A fitted model's guesses for known or invented materials.

Task: estimate the ML-HSE06 result for the (1 0 3) surface plane of Ba<sub>2</sub>Mg<sub>2</sub>OS<sub>2</sub>F<sub>2</sub> in I4/mmm, no. 139 (from the bulk band edges).
Answer: ionization potential (IP) 4.9 eV

Task: estimate the ML-HSE06 result for the (2 0 -1) surface plane of Fr<sub>2</sub>LiMn<sub>7</sub>ZnF<sub>22</sub> in Cc, no. 9 (from the bulk band edges).
Answer: ionization potential (IP) 6.9 eV

Q: What does ML-r2SCAN+rVV10 give for the (0 1 0) surface plane of SO<sub>2</sub> (sulfur dioxide) in P2<sub>1</sub>2<sub>1</sub>2<sub>1</sub>, no. 19 (from the bulk band edges)?
A: The ionization potential (IP) is 8.4 eV.

Q: What does ML-HSE06 give for the (11-20) surface plane of SrTi(BO<sub>3</sub>)<sub>2</sub> in R-3, no. 148 (from the bulk band edges)?
A: The ionization potential (IP) is 8.0 eV.